Output of a DFT surrogate.

crystal  symmetry  theory  estimated bandgap energy [eV]
Ti4RuO10  P42/mnm  ML-hybrid DFT (HSE06)  2.05
Ni₂Rh₅Si  Pbam  ML-hybrid DFT (HSE06)  0.00
Ba3ReN3  P63/m  ML-hybrid DFT (HSE06)  0.00
TeO₃  P1̄  ML-GW (G0W0 from HSE06)  4.14
K₄HfInSCl₇  C2/c  ML-hybrid DFT (HSE06)  3.28
CoSnTa₂O₈  Cmmm  ML-hybrid DFT (HSE06)  3.48
Cd₂SiGe₆S₁₂  P1  ML-hybrid DFT (HSE06)  2.41
Ca₇Y₄CuSb₈P  P6₃/mmc  ML-GW (G0W0 from r2SCAN)  0.64